# Properties predicted by machine learning for known or invented materials

When CaMg7Zn8Te2S14 (Fdd2) is calculated with ML-r2SCAN, the electron effective mass is 0.245 mₑ.
When Ta7Ti3N12 (P63/mcm) is calculated with ML-r2SCAN, the resistivity ρ at 300 K is 134 μΩ-cm.
When the InAlP2 (001)–VCoSi interface is calculated with ML-r2SCAN with HSE06 band edges (remark: this method failed a lab check), the electron barrier height is 1.12 eV.
When Ni3Ga (P63/mmc) is calculated with ML-r2SCAN, the Drude plasma energy ħΩ_p is 3.61 eV.
We ran ML-r2SCAN on amorphous Si53Mn37Sr10 oxynitride with 19% N (remark: a learned potential made the glass) and found that its E_form is -2.39 eV atom⁻¹.
We ran ML-r2SCAN with HSE06 band edges on the SiGe (001)–ZrOs interface (remark: this method failed a lab check) and found that its electron barrier height is 0.44 eV.
When a film of Co (0001) on Sr-terminated SrHfO3 (101) (orthorhombic perovskite type) is calculated with ML-r2SCAN+rVV10 (remark: this method failed a lab check), the interfacial work of separation is 1.28 J/m^2.
We ran ML-r2SCAN on V5Ti6Ge (Immm) and found that its bulk modulus B_0 is 117 GPa.
When a film of largely disordered RhZr on amorphous Al2O3 is calculated with ML-r2SCAN (remark: a learned potential made the glass; this method failed a lab check), the effective work function is 3.71 eV.
We ran ML-r2SCAN+rVV10 on the Br–O antisite pair in Pb4(CO3)Br6·H2O (P21/m) (charge: 0) and found that its energy cost of swapping two nearby atoms is 2.88 eV.
When glassy Al–N–H (70 at.% Al, 24 at.% N and 6 at.% H, 2.165 g/cm3) is calculated with ML-r2SCAN+rVV10 (remark: a learned potential made the glass), the Young's modulus is 120 GPa.
We ran ML-r2SCAN+rVV10 with HSE06 band edges on ZnWO4 (110) on top of Sc4C3 (110) and found that its valence band discontinuity ΔE_v (positive if higher in ZnWO4) is -3.88 eV.
When LaAl3Te6 (C2/m) is calculated with ML-r2SCAN+rVV10 (remark: without LO-TO splitting), the maximum zone-center phonon frequency (no LO-TO splitting) is 378 cm⁻¹.
When MgAl2Br8 (C2/m) is calculated with ML-HSE06, the estimated band gap E_g is 5.06 eV.
We ran ML-RPBE on a (001)-oriented surface of Mg2HgO3 (P-1) and found that its nitrogen adsorption energy calculated with the RPBE functional is 3.09 eV.
When LaScO3/NaNbO3 on Ba0.5Pb0.5TiO3(001) is calculated with an ML model of a dielectric-dependent hybrid+SOC (remark: this method failed a lab check), the valence band discontinuity ΔE_v (positive if higher in LaScO3) is -0.06 eV.